Estimated by a model fitted to DFT

compound, symmetry, system, theory, result
litharge-type SnO, -, 0 state of S_int, ML-estimated r2SCAN, migration barrier 0.84 eV
SiC, -, "Ru_Si bound to a nearest-neighbour Si vacancy [0], 4H", ML-predicted r2SCAN, energy barrier for diffusion (excluding formation) 4.46 eV
GeO2, P3121, "C interstitial in the 0 charge state, α-quartz", ML-predicted r2SCAN, migration barrier 2.34 eV
ZnSe, F-43m, "Zr on the Zn site paired with a Zn vacancy carrying total charge 0, zinc-blende", ML-predicted r2SCAN, migration barrier 1.55 eV
rhombohedral LiTaO3, -, "interstitial vanadium diffusion, charge state 0", ML-estimated HSE06 hybrid DFT, migration barrier 1.35 eV
Cu2O, Pn-3m, "N interstitial in the +1 charge state, cuprite", ML-HSE06, hopping barrier for long-range diffusion 1.45 eV
SiO2, -, "Ag interstitial, q = +2, α-quartz", ML-predicted r2SCAN, activation energy for migration 0.18 eV
GaP, -, "mobile interstitial Sr, q = +2, zinc-blende", surrogate r2SCAN, migration barrier 1.5 eV
TiO2, I41/amd, "Ba_i(+2), anatase", ML-r2SCAN, migration barrier 1 eV
GaN, -, "mobile interstitial Y in charge state +3, wurtzite", ML-predicted r2SCAN, migration barrier 1.57 eV
SnO2, -, "interstitial Pt atoms in the 0 charge state, rutile", estimated r2SCAN, rate-limiting migration barrier 0.79 eV
WS2, P63/mmc, "interstitially diffusing Nb, q = +2, bulk 2H", ML-r2SCAN, migration barrier 1.54 eV
BAs, F-43m, "interstitial Mn atom in charge state +2, zinc-blende", ML-predicted r2SCAN, activation energy for migration 1.77 eV
AlN, -, "vacancy-mediated Fe_Al (V_Al partner) in charge state -1, wurtzite", ML-estimated HSE06, migration barrier 2.82 eV
TiC, Fm-3m, "mobile interstitial He, rock-salt", estimated r2SCAN, migration barrier 1.02 eV
ZrO2, P21/c, "vanadium migration by the interstitial mechanism, monoclinic, charge +1", surrogate r2SCAN, migration barrier 2.63 eV
Si3N4, P63/m, "Se migration by the interstitial mechanism, β-phase, charge 0", ML-predicted HSE06, kinetic barrier to long-range diffusion 0.34 eV
rock-salt TiN, -, vacancy-mediated Mo_N (V_N partner), estimated r2SCAN, migration enthalpy 3.8 eV
rock-salt MgO, -, "mobile interstitial Re, q = 0", ML-estimated r2SCAN, hopping barrier for long-range diffusion 0.85 eV
BN, F-43m, "Ge_B–V_B pair in charge state -2, zinc-blende", surrogate HSE06, energy barrier for diffusion (excluding formation) 3.69 eV
CaF2, Fm-3m, "Sc migration by the interstitial mechanism, fluorite-type, charge +3", surrogate r2SCAN, diffusion barrier 2.58 eV
ZnTe, F-43m, "Mn migration by the interstitial mechanism, zinc-blende, charge 0", surrogate HSE06, migration barrier 0.48 eV
BeO, -, "Na_Be–V_Be pair, q = -3, wurtzite", ML-estimated r2SCAN, activation energy for migration 2.21 eV
Y3Al5O12, -, "Ru(i), q = +1, garnet", ML-predicted r2SCAN, energy barrier for diffusion (excluding formation) 1.02 eV
ZnO, -, "Cr interstitial in the +1 charge state, wurtzite", ML-r2SCAN, kinetic barrier to long-range diffusion 0.64 eV
HfZrO4, Pc, "interstitial Ca diffusion, ordered ferroelectric, charge +2", ML-predicted r2SCAN, energy barrier for diffusion (excluding formation) 2.1 eV
zinc-blende CdTe, -, interstitial C atom in charge state +4, ML-r2SCAN, long-range migration barrier 1.26 eV
Y2O3, Ia-3, "Nb_int carrying total charge +2, bixbyite", ML-predicted r2SCAN, diffusion barrier 2.19 eV
In2O3, Ia-3, "Nb hopping via vacancies, bixbyite, on In's site, paired with a vacancy of In, charge -1", ML-HSE06, diffusion barrier 3.17 eV
Al2O3, -, "Cr_i(+2), corundum", ML-predicted HSE06, hopping barrier for long-range diffusion 3.8 eV
Sc2O3, Ia-3, "migration of interstitial Sb, bixbyite, charge +5", estimated r2SCAN, migration energy 2.43 eV
YF3, Pnma, "interstitial Sb diffusion, orthorhombic, charge +5", ML-estimated r2SCAN, migration barrier 2.55 eV